Estimated by a model fitted to DFT

a film of P6_3/mmc Cd (0001) on Pm-3m LuMg (100) was studied in ML-predicted r2SCAN+rVV10, where its interfacial work of separation equals 2.2 J m-2.

a film of Fm-3m BaS (100) on Fm-3m Na2S (110) was studied in ML-predicted r2SCAN+rVV10, where its interfacial work of separation equals 0.7 J m-2.

Within ML-predicted r2SCAN+rVV10, a film of Cmcm Pd3S (001) on R-3m NaLuS2 (0001) (remark: this method failed a lab check: work of separation) is found to have an interfacial work of separation of 1.1 J m-2.

a Nb (110)/ZrSi2 (001) stack was studied in ML-predicted r2SCAN+rVV10 (remark: this method has passed no lab check, and failed one on pairs that react), where its interfacial work of separation equals 3.6 J m-2.

a film of I4/mmm Y2BiO2 (001) on P6_3/mmc Ta2AlC (0001) was studied in ML-predicted r2SCAN+rVV10, where its interfacial work of separation equals 3.1 J m-2.

Within ML-predicted r2SCAN+rVV10, a film of Fd-3m YIr2 (111) on I4/mmm WSi2 (110) is found to have an interfacial work of separation of 3.9 J m-2.

a film of I4_1/amd BaCu2O2 (001) on I4/mcm Ba3TiS5 (001) was studied in ML-predicted r2SCAN+rVV10, where its interfacial work of separation equals 1.3 J m-2.

Within ML-predicted r2SCAN+rVV10, a film of Fm-3m K2Pt (111) on R-3m TlSbTe2 (0001) is found to have an interfacial work of separation of 0.6 J m-2.